the hexagonal YNi2Al (10-10) surface (P63/mmc) was studied in ML-DFT (r2SCAN), where its surface energy equals 1.74 J/m².